Properties predicted by machine learning for known or invented materials (not calculations):

| Crystal | Symmetry | System | Functional | Remark | Result |
|---|---|---|---|---|---|
| AlZn2AgSe4 | I-42m | silver interstitial migration, ion charge: 1, path: the easiest | ML-r²SCAN on a learned potential's paths | - | barrier height for migration 0.14 eV |
| IrO2(101) (rutile structure) with an Os(0001) overlayer | - | - | ML-r²SCAN+rVV10 | this method failed a lab check | work of separation 3.30 J/m^2 |
| ML GaSe contacted by TiC(100) | - | - | ML-r²SCAN+rVV10 | - | work of separation without relaxation 0.40 J/m^2 |
| In0.375Ga0.625As/In0.1875Al0.3125Ga0.5As heterojunction grown on InP(001) | - | - | ML-HSE06 + SOC | this method failed a lab check | conduction band offset (In0.1875Al0.3125Ga0.5As relative to In0.375Ga0.625As) 0.42 eV |
| amorphous Al87Y13 oxide | - | - | ML-HSE06 | a learned potential made the glass | estimated band gap (tail states included) 5.24 eV |
| BiPdBa | P6_3/mmc | - | ML-r2SCAN | - | ħω_p 3.92 eV |
| Cu2BiLi3O6 | C2/m | - | ML-r2SCAN | - | average electron effective mass 2.9 m_e |
| Ca4P2Te | Fd-3m | at 300 K | ML-r²SCAN+rVV10 | - | isotopically pure lattice thermal conductivity 3.7 W/(m K) |